ML-r2SCAN+rVV10 with HSE06 band edges predicts that the TmOI(001)/LaSF(001) heterointerface (remark: 4f levels left out) has a valence band lineup (film measured from the substrate) of 0.15 eV. ML-r2SCAN predicts that amorphous Mg51Sr28Si21 oxide (remark: a learned potential made the glass) has an energy of formation (E_form) of -3.00 eV/atom. ML-r2SCAN+rVV10 predicts that a neutral O vacancy in YAsO4 in P3121 (O-rich) has an E_f of 2.71 eV. ML-r2SCAN predicts that MoRu40Si39 in I4/m has an orientation-averaged linear expansion coefficient α(300 K) of 7.2 ppm/°C. an ML model of a dielectric-dependent hybrid + SOC predicts that a SrSnO₃/YScO₃ heterostructure on a (001) NaNbO₃ substrate (remark: this method failed a lab check) has a valence band lineup (first layer measured from the second layer) of -0.89 eV. ML-HSE06 predicts that CdRb₂CsH₅ in I4/mcm has a predicted E_g of 3.81 eV. ML-r2SCAN gives the neutral C vacancy in Ga₂Ti₄C₃ in Pmmm (C-rich growth conditions) an E_f of 1.85 eV. ML-r2SCAN predicts that a single Cu ↔ La site swap in CuLaGe₃ in Cmmm (charge: 0) has a site-exchange energy for two neighboring atoms of 3.61 eV. ML-RPBE gives the (010) surface of BaCa2Zn2SnAu12 in C2/m an E_ads of CO (RPBE) of -0.33 eV. ML-HSE06 gives Na2Sr2Si5O13 in P-1 a predicted E_g of 6.28 eV. ML-r2SCAN predicts that PdN on a-Al₂O₃ (remark: a learned potential made the glass; this method failed a lab check) has an effective metal work function of 4.47 eV. ML-r2SCAN predicts that the (101) surface plane of ZnBaSbP in P4/nmm has an adsorption energy E_ads of F at the r2SCAN level of -1.67 eV. ML-r2SCAN+rVV10 gives Sr₀.₅₂Mg₀.₂₅Si₀.₂₃O₁.₂₃ glass (remark: a learned potential made the glass) a density of 3.85 g cm⁻³. ML-r2SCAN gives largely disordered TlZn on a-Al₂O₃ (remark: a learned potential made the glass; this method failed a lab check) an effective metal work function of 3.79 eV. ML-r2SCAN and r2SCAN+rVV10 predicts that SnMg₂SiAs₄ in I4̄ has an ε(0) of 11.4. ML-r2SCAN predicts that Tl2OsO5 in Pnma has a K_0 of 31.7 GPa. ML-r2SCAN+rVV10 predicts that TiIn3N3 in Cmcm has a shear modulus of elasticity of 45.9 GPa. ML-r2SCAN predicts that Y2Cu4As5 in I4/mmm has a predicted E_g of 0.00 eV. ML-r2SCAN gives the neutral Co vacancy in Co₃Pu₄Ce in Fmmm (Co-rich growth conditions) an E_f of 0.91 eV. ML-r2SCAN+rVV10 gives Ti₀.₆₅Ta₀.₂Nb₀.₁₅O₂.₁₇₅ glass (remark: a learned potential made the glass) an elastic modulus (E) of 107 GPa. ML-r2SCAN gives PdCu in P-6m2 a free-carrier plasma frequency of 6.29 eV. ML-r2SCAN+D3 predicts that amorphous S11Ge15Se64Te10 (remark: a learned potential made the glass) has a predicted energy gap excluding band tails of 1.61 eV. ML-HSE06 predicts that a S substitutional on P in In₃AsP₂ in Cc (remark: further charges may be stable) has a charge-state transition level (+1/0) referenced to the VBM of 1.07 eV. ML-r2SCAN+rVV10 gives Y₀.₄₇Zr₀.₃₅La₀.₁₈O₁.₆₇₅ glass (remark: a learned potential made the glass) a formation energy relative to the pure elements of -3.77 eV/atom.